BaLa2Sn2 (P4/mbm) by ML-r²SCAN+rVV10 -> net magnetic moment μ 0.044 Bohr magnetons per atom
Zr9Al2V3Re (P63mc) by ML-r2SCAN meta-GGA -> net magnetic moment μ 0.001 Bohr magnetons per atom
Al3Ca2CeGa3Zn2 (Cmmm) by ML-r2SCAN meta-GGA -> net magnetic moment μ 0.001 Bohr magnetons per atom
IrMn2 (I41/amd) by ML-r2SCAN meta-GGA -> net magnetic moment μ 0.001 Bohr magnetons per atom